Surrogate-model predictions

1. wurtzite zinc(II) oxide, (Be_Zn + Y_Zn) complex: surrogate hybrid DFT (HSE06) E_bind for (Be_Zn–Y_Zn)⁺¹ from Be_Zn⁰ + Y_Zn⁺¹ (positive = bound) 0.2 eV
2. c-indium sesquioxide, (Al_In + Sc_In) complex: surrogate hybrid DFT (HSE06) E_bind for Fermi level in the middle of the gap (positive = bound) -0.02 eV
3. o-hafnium dioxide (space group Pca21), (B_Hf + P_Hf) complex: estimated hybrid DFT (HSE06) E_bind for (B_Hf–P_Hf)⁺³ from B_Hf⁺² + P_Hf⁺¹ (positive = bound) 0.9 eV
4. zinc-blende gallium(III) phosphide, (Cd_Ga + Co_i) complex: ML-predicted hybrid DFT (HSE06) E_bind for (Cd_Ga–Co_i)⁻¹ from Cd_Ga⁻¹ + Co_i⁰ (positive = bound) 0.22 eV
5. hexagonal lanthanum(III) oxide (space group P-3m1), (Cu_La + Si_La) complex: ML-estimated hybrid DFT (HSE06) E_bind for Fermi level at the conduction band minimum (positive = bound) 0.38 eV
6. rutile SnO2 (space group P42/mnm), Y on Sn's site next to interstitial Cl: ML-predicted hybrid DFT (HSE06) (remark: shallow levels aren't counted) double donor level (+2/+1) above E_v 0.3 eV
7. rutile titania (space group P42/mnm), (Cl_O + H_i) complex: estimated hybrid DFT (HSE06) E_bind for neutral defects (positive = bound) -0.06 eV
8. β-Ga2O3 (space group C2/m), Fe on Ga's site next to Te on O's site: estimated hybrid DFT (HSE06) (remark: shallow levels aren't counted) transition level (+5/+4) above E_v 0.58 eV
9. m-zirconium oxide, (B_Zr + Si_Zr) complex: ML-hybrid DFT (HSE06) E_bind for (B_Zr–Si_Zr)⁺¹ from B_Zr⁰ + Si_Zr⁺¹ (positive = bound) 1.06 eV
10. α-germanium, (La_Ge + F_i) complex: surrogate hybrid DFT (HSE06) E_bind for (La_Ge–F_i)⁻² from La_Ge⁻¹ + F_i⁻¹ (positive = bound) 0.3 eV
11. alpha-aluminium oxide, (Be_Al + Ni_Al) complex: ML-predicted hybrid DFT (HSE06) (remark: shallow levels aren't counted) acceptor level (0/−1) above E_v 1.72 eV
12. quartz (silicon dioxide) (space group P3221), (B_Si + N_i) complex: surrogate hybrid DFT (HSE06) E_bind for (B_Si–N_i)⁻¹ from B_Si⁻¹ + N_i⁰ (positive = bound) 0.57 eV
13. InP (space group F-43m), Te migration by the vacancy mechanism, zinc-blende, on P's site, paired with a vacancy of P, charge +2: ML-estimated DFT (r2SCAN) migration barrier 2.49 eV
14. zinc-blende boron nitride, defect pair of Ta at the B position and Zn at the B position: estimated hybrid DFT (HSE06) (remark: shallow levels aren't counted) acceptor level (0/−1) above E_v 4.77 eV
15. sinoite (disilicon dinitride oxide), (Nb_Si + H_i) complex: surrogate hybrid DFT (HSE06) (remark: shallow levels aren't counted) acceptor level (0/−1) below E_c 2.13 eV
16. monoclinic IGZO (space group P2/m), (Re_In + Be_i) complex, an ordered alloy: ML-hybrid DFT (HSE06) (remark: shallow levels aren't counted) double donor level (+2/+1) above E_v 2.9 eV
17. 3C-silicon carbide, He diffusing interstitially, charge state +2: surrogate hybrid DFT (HSE06) migration barrier 2.11 eV
18. monoclinic HZO (space group Pc), (Sr_Hf + Na_i) complex, an ordered alloy: estimated hybrid DFT (HSE06) (remark: shallow levels aren't counted) transition level (+1/−1) above E_v 1.09 eV
19. diamond cubic silicon, (Co_i + Si_i) complex: estimated hybrid DFT (HSE06) E_bind for (Co_i–Si_i)⁰ from Co_i⁰ + Si_i⁰ (positive = bound) 1.56 eV
20. wurtzite aluminum nitride (space group P63mc), (Cr_i + H_i) complex: ML-estimated hybrid DFT (HSE06) E_bind for (Cr_i–H_i)⁰ from Cr_i⁺¹ + H_i⁻¹ (positive = bound) 1.34 eV
21. fluorite calcium fluoride, (Cl_F + Mg_Ca) complex: ML-estimated hybrid DFT (HSE06) E_bind for (Cl_F–Mg_Ca)⁻¹ from Cl_F⁰ + Mg_Ca⁻¹ (positive = bound) 0.58 eV
22. wurtzite GaN (space group P63mc), Sn on Ga's site next to interstitial Li: ML-hybrid DFT (HSE06) E_bind for Fermi level at the conduction band minimum (positive = bound) -0.13 eV
23. zinc-blende SiGe (space group F-43m), Sn on Ge's site next to a vacancy of Si, an ordered alloy: ML-hybrid DFT (HSE06) E_bind for (Sn_Ge–Va_Si)⁺¹ from Sn_Ge⁰ + Va_Si⁺¹ (positive = bound) 0.72 eV
24. zinc-blende ZnTe, Hf diffusing interstitially, charge state +4: ML-DFT (r2SCAN) migration barrier 1.66 eV
25. wurtzite beryllia (space group P63mc), (Cu_Be + F_O) complex: ML-estimated hybrid DFT (HSE06) E_bind for (Cu_Be–F_O)⁺² from Cu_Be⁺¹ + F_O⁺¹ (positive = bound) -0.36 eV
26. rock-salt magnesia, Re diffusing interstitially, charge state 0: ML-estimated DFT (r2SCAN) migration barrier 0.92 eV
27. WC-type tantalum mononitride, diffusion of N-site Zr via N vacancies: surrogate DFT (r2SCAN) migration barrier 4.87 eV